Estimates from a network trained on simulations for possibly hypothetical materials (not simulated directly).

[ML-r²SCAN] Ge1 O4 Zr1 [#13], (11-1) slab: ionization potential = 7.57 eV
[ML-RPBE] Au5 Bi1 Sr6 [#65], (201) slab: adsorption energy of C by RPBE = 3.90 eV